Machine-learning estimates, not calculations

Formula, Functional, Remark, Work of separation per unit area [J/m^2]
bcc W(110)/TlInSe₂(110) stack, estimated r2SCAN+rVV10, this method failed a lab check: work of separation, 2.16